Values estimated by a neural network for real and hypothetical materials (not calculations).

| formula | symmetry | system | method | remark | result |
|---|---|---|---|---|---|
| (1 1 0)-oriented Nd3Fe5O12 garnet surface | - | - | ML-r²SCAN | - | r²SCAN adsorption energy of O 1.08 eV |
| platinum | - | Sr at infinite dilution | ML-r²SCAN | - | heat of solution ΔH_sol from the pure element -0.43 eV |
| Cs5Te3 | I4/m, #87 | - | ML-r²SCAN+rVV10 | - | mh* 3.9 m0 |
| Zn2TiIrO6 | C2/m, #12 | at 300 K | ML-r²SCAN | - | κL (isotopically pure) 7.5 W m⁻¹ K⁻¹ |
| (1 1 -2)-oriented Ba6Li3AcAl5Si8 surface | P2, #3 | - | ML-r²SCAN | - | workfunction 2.98 eV |
| Na3Y6Al2P3S8 | P-1, #2 | - | ML-r²SCAN and HSE06 | - | static k value 14.4 |
| cubic MgAg (110)/rhombohedral BaTiO3 (11-20) Schottky contact | - | - | ML-r²SCAN+rVV10 with HSE06 band edges | this method failed a lab check | barrier height ΦBn 0.21 eV |
| amorphous As83N9O8 at 2.220 g/cm³ | - | - | ML-r²SCAN | a learned potential made the glass | dielectric constant κ (static) 16.7 |